Estimated by a model fitted to DFT

[ML-predicted HSE06 hybrid DFT] h-BN (space group P63/mmc), Sr on B's site next to interstitial Cr (remark: shallow levels aren't counted): Ec − ε(0/-1) = 1.21 eV
[ML-estimated HSE06 hybrid DFT] Si-I, O at a substitutional site complexed with As at a substitutional site (remark: shallow levels aren't counted): Ec − ε(0/-1) = 0.14 eV
[ML-HSE06 hybrid DFT] zinc-blende ZnS (space group F-43m), Ba on Zn's site next to interstitial Mn (remark: shallow levels aren't counted): Ec − ε(0/-1) = 0.16 eV
[estimated HSE06 hybrid DFT] bixbyite Y₂O₃, O self-interstitial complexed with a Ti substitutional on Y (remark: shallow levels aren't counted): Ec − ε(-2/-3) = 0.05 eV
[estimated HSE06 hybrid DFT] cubic Sc₂O₃, Ni interstitial complexed with a P substitutional on O (remark: shallow levels aren't counted): Ec − ε(0/-1) = 1.86 eV
[ML-predicted HSE06 hybrid DFT] alpha-quartz SiO₂, B substitutional on Si complexed with an As substitutional on Si (remark: shallow levels aren't counted): Ec − ε(0/-2) = 2.38 eV
[ML-estimated HSE06 hybrid DFT] wurtzite AlN (space group No. 186), Li interstitial complexed with a Be substitutional on Al (remark: shallow levels aren't counted): Ec − ε(+1/0) = 5.31 eV
[ML-predicted HSE06 hybrid DFT] sapphire (Al₂O₃), Cl interstitial complexed with a Ga substitutional on Al (remark: shallow levels aren't counted): Ec − ε(-1/-3) = 0.52 eV